Surrogate-model predictions

At the surrogate HSE06 level, Cd on Ga's site next to Mg on Ga's site in beta-Ga2O3 (C2/m) (remark: shallow levels aren't counted) shows an ε(-/2-) − E_v of 1.51 eV.
At the estimated HSE06 level, a defect pair of a Lu atom occupying a Ge lattice site and a N atom occupying an O lattice site (Lu_Ge–N_O) in rutile germanium dioxide (remark: shallow levels aren't counted) shows an ε(2+/-) − E_v of 1.12 eV.
At the ML-estimated HSE06 level, a defect pair of a Cd atom occupying an Al lattice site and a Na atom occupying an Al lattice site (Cd_Al–Na_Al) in sapphire (alumina) (remark: shallow levels aren't counted) shows an ε(+/0) − E_v of 0.61 eV.
According to surrogate HSE06, a defect pair of a Co interstitial and a H interstitial (Co_i–H_i) in baddeleyite-type hafnium oxide (remark: shallow levels aren't counted) has an ε(0/-) − E_v of 4.49 eV.
At the ML-estimated HSE06 level, Ga on Zr's site next to interstitial Fe in monoclinic ZrO2 (P21/c) (remark: shallow levels aren't counted) shows an ε(2-/3-) − E_v of 5.16 eV.
According to ML-predicted HSE06, a defect pair of an As atom occupying a N lattice site and a C atom occupying a N lattice site (As_N–C_N) in AlN (aluminum nitride) (remark: shallow levels aren't counted) has an ε(+/0) − E_v of 1.9 eV.
According to ML-HSE06, a defect pair of a B atom occupying a Si lattice site and a C atom occupying a Si lattice site (B_Si–C_Si) in β-silicon nitride (remark: shallow levels aren't counted) has an ε(-/2-) − E_v of 4.54 eV.
According to ML-estimated HSE06, a defect pair of a Ru atom occupying a Si lattice site and a Sn atom occupying a Si lattice site (Ru_Si–Sn_Si) in 4H-silicon carbide (P63mc) (remark: shallow levels aren't counted) has an ε(0/-) − E_v of 2.22 eV.
According to estimated HSE06, a defect pair of an As atom occupying a Si lattice site and a vanadium interstitial in alpha-quartz silica (P3221) (remark: shallow levels aren't counted) has an ε(+/0) − E_v of 4.54 eV.